A fitted model's guesses for real and hypothetical materials (not calculations):

A single lead impurity atom in Co (#225) was studied in ML-DFT (r2SCAN), where its enthalpy of solution from the pure element equals 2.21 eV.
A single silver impurity atom in Ru (#194) was studied in ML-DFT (r2SCAN), where its enthalpy of solution from the pure element equals 2.03 eV.
Within ML-DFT (r2SCAN), a single palladium impurity atom in alpha-Cr is found to have an enthalpy of solution from the pure element of 0.51 eV.
A single cobalt impurity atom in Ta (#229) was studied in ML-DFT (r2SCAN), where its enthalpy of solution from the pure element equals 0.29 eV.
A single niobium impurity atom in Ir (#225) was studied in ML-DFT (r2SCAN), where its enthalpy of solution from the pure element equals -2.17 eV.
Within ML-DFT (r2SCAN), a single germanium impurity atom in Zr (#191) is found to have an enthalpy of solution from the pure element of -1.08 eV.
Within ML-DFT (r2SCAN), a dilute Zr solute in Mg (P63/mmc) is found to have an enthalpy of solution from the pure element of 0.62 eV.